Estimates, from a fitted model

For each compound: ML-estimated modulus of rigidity [GPa]; ML-estimated melting temperature [K]; ML-estimated highest optical phonon frequency [cm⁻¹]; ML-estimated incompressibility [gigapascals]; ML-estimated Debye θ [kelvins]
Er0.94Ho0.06 is 28.1, 1700, 140, 44.6, 187
CrCo₈Ir is 103, 1600, 270, 186, 446
SmIr₂B₂C is 78, 2200, 1200, 232, 342
Li₀.₇₅Na₀.₂₅YF₄ (space group I4₁/a) is 33.8, 1100, 470, 78, 417
K2Cr4CuH4O16 is 12.9, 710, 1800, 26.3, 291
VHfMo is 51, 2100, 310, 171, 282
V₁.₈Ni₀.₂Al₂₀.₂ is 45.7, 1100, 380, 89, 442
Ba₀.₄₂Ni₄Sn₆.₄₈Sb₅.₅₂ is 44.3, 1000, 200, 85, 270